Estimated by a model fitted to DFT

ML-HSE06 gives the 1NN complex of Fe occupying one La site with Zn on the La sublattice in hexagonal La2O3 [P-3m1] a binding energy for E_F pinned at mid-gap of 0.26 eV.
ML-estimated HSE06 gives B on Zn's site next to Ge on Zn's site in zinc-blende ZnSe [F-43m] a reaction energy gain for B_Zn(+1) + Ge_Zn(+2) → B_Zn–Ge_Zn(+3) of -0.46 eV.
surrogate HSE06 gives the H_i-Li_i complex in bulk 2H-WSe2 a reaction energy gain for H_i(0) + Li_i(+1) + e⁻ → H_i–Li_i(0) of 0.28 eV.
surrogate HSE06 gives the C_Ga-Ge_Ga pair in β-Ga2O3 a binding energy (positive if they attract) (between neutral defects) of 0.46 eV.
ML-HSE06 gives the 1NN complex of a vacancy on the Ga sublattice with an extra O atom between lattice sites in zinc-blende GaSb [F-43m] an energy lowering upon pairing, v_Ga(-1) + O_i(0) → v_Ga–O_i(-1) of 0.63 eV.
surrogate HSE06 predicts that the first-neighbour pair formed by one C atom in place of a host N atom and Fe on the Si sublattice in Si2N2O [Cmc21] has a binding energy (positive if they attract) (Fermi level at mid-gap) of -0.4 eV.
estimated HSE06 gives Hf occupying one O site next to Co at an interstitial site in hafnon, HfSiO4 a charge-conserving binding energy for Hf_O(+4) + Co_i(+1) → Hf_O–Co_i(+5) of -0.39 eV.
ML-HSE06 gives the Mn_Zr-Hf_i complex in HfZrO4 [Pc] (an ordered alloy) a pair binding energy at total charge +2 of 2.81 eV.